At the ML-r2SCAN+rVV10 with HSE06 band edges level, a hexagonal V2AlC (0001) contact on tetragonal La2O2Te (101) (remark: this method failed a lab check) shows an electron barrier of 0.9 eV.
According to ML-r2SCAN+rVV10 with HSE06 band edges, a hexagonal LaCu2 (0001) contact on cubic GaAs (110) (remark: this method failed a lab check) has an electron barrier of 0.7 eV.
At the ML-r2SCAN+rVV10 with HSE06 band edges level, a monoclinic NbAs2 (10-1) contact on hexagonal CaP (10-10) (remark: this method failed a lab check) shows an electron barrier of 0.5 eV.
According to ML-r2SCAN+rVV10 with HSE06 band edges, a trigonal ZrTe2 (0001) contact on tetragonal Cu2ZnSiTe4 (001) (remark: this method failed a lab check) has an electron barrier of 0.8 eV.
At the ML-r2SCAN+rVV10 with HSE06 band edges level, Pm-3m ZrRh3(100) on R-3m RbNdS2(10-14) (remark: this method failed a lab check; 4f levels left out) shows an electron barrier of 0.6 eV.
According to ML-r2SCAN+rVV10 with HSE06 band edges, an orthorhombic V3B4 (001) contact on rhombohedral KBrO3 (11-20) (remark: this method failed a lab check) has an electron barrier of 1.7 eV.
According to ML-r2SCAN+rVV10 with HSE06 band edges, a cubic PtSn2 (111) contact on tetragonal WO3 (001) (remark: this method failed a lab check) has an electron barrier of -0.6 eV.
According to ML-r2SCAN+rVV10 with HSE06 band edges, an antifluorite Rh2P (111) contact on tetragonal SnO2 (110), fit 2 (remark: this method failed a lab check) has an electron barrier of -0.1 eV.
At the ML-r2SCAN+rVV10 with HSE06 band edges level, a hexagonal Ti2AlC (0001) contact on orthorhombic Sr2PdO3 (001) (remark: this method failed a lab check) shows an electron barrier of 0.6 eV.
At the ML-r2SCAN+rVV10 with HSE06 band edges level, a cubic Pd13Te3 (100) contact on rhombohedral CuAlO2 (01-12) (remark: this method failed a lab check) shows an electron barrier of 1.8 eV.
According to ML-r2SCAN+rVV10 with HSE06 band edges, an orthorhombic NiSi (011) contact on trigonal La2O2S (0001) (remark: this method failed a lab check) has an electron barrier of 1.0 eV.
According to ML-r2SCAN+rVV10 with HSE06 band edges, I4/m Nb5Se4(100) on I4/mmm BaO2(001) (remark: this method failed a lab check) has an electron barrier of 2.4 eV.
At the ML-r2SCAN+rVV10 with HSE06 band edges level, a cubic NiMnSb (100) contact on antifluorite Na2O (110) (remark: this method failed a lab check) shows an electron barrier of 0.5 eV.
According to ML-r2SCAN+rVV10 with HSE06 band edges, C2/m CoGe(001) on R-3m TlBiTe2(0001) (remark: this method failed a lab check) has an electron barrier of -0.4 eV.
According to ML-r2SCAN+rVV10 with HSE06 band edges, a cubic ScAl3 (110) contact on orthorhombic Sb2Se3 (100) (remark: this method failed a lab check) has an electron barrier of 0.4 eV.
According to ML-r2SCAN+rVV10 with HSE06 band edges, Fm-3m Rh(100) on I-42d ZnSiAs2(100) (remark: this method failed a lab check) has an electron barrier of 1.3 eV.